Machine-learning estimates, not calculations

formula & case & method & association energy (Fermi level at the host's own trapped hole's level, > 0 is attractive) [eV] \\
\hline
monoclinic hafnium oxide & N(O)-Si(O) pair & estimated HSE & -3.72 \\